Estimates, from a fitted model

For each compound: ML-estimated band gap [eV]; ML-estimated dielectric constant; ML-estimated thermal conductivity [W/m·K]
Be$_{5}$In$_{2}$Se$_{8}$, 2.82 8.9 5.1
Ce$_{0.99}$Ti$_{0.01}$V$_{2}$GdO$_{8}$, 2.34 11.5 4.47
K$_{5}$Bi$_{17}$S$_{28}$, 1.11 55 0.76
Ba$_{2}$YTaSiO$_{8}$, 4.60 16.4 1.41
Si0.8Ge0.2O2 [P42/mnm], 7.27 11.6 28.9
K$_{0.6}$Rb$_{0.4}$MnAgS$_{2}$, 2.11 10.9 0.80
Ba$_{2}$AlBr$_{7}$, 5.55 7.8 0.466
KInBi2Se3S2, 1.15 40.2 0.62